# ML estimates (not calculations)

According to ML-r2SCAN+rVV10, Na6CaI8 (Fm-3m, cubic) has a predicted least direct gap with spin-orbit coupling of 4.24 eV. According to ML-r2SCAN+rVV10, Cs6PbCl8 (R-3, rhombohedral) has a predicted least direct gap with spin-orbit coupling of 4.09 eV. According to ML-r2SCAN meta-GGA, NaBiHgF6 (P-31c, trigonal) has a predicted least direct gap with spin-orbit coupling of 3.42 eV. According to ML-HSE06 hybrid DFT, C8H12N2O6 (P21, monoclinic) has a predicted least direct gap with spin-orbit coupling of 5.17 eV. According to ML-HSE06 hybrid DFT, Fr7Na7ZrPb8F48 (Pnma) has a predicted least direct gap with spin-orbit coupling of 3.24 eV. According to ML-HSE06 hybrid DFT, Ca2LaPaAs4 (C2/c, monoclinic) has a predicted least direct gap with spin-orbit coupling of 1.09 eV. At the ML-HSE06 hybrid DFT level, Sr2MgPAs (Cmc21, orthorhombic) shows a predicted least direct gap with spin-orbit coupling of 1.93 eV. According to ML-HSE06 hybrid DFT, Fr2LiLuF6 (Fm-3m, cubic) has a predicted least direct gap with spin-orbit coupling of 8.27 eV.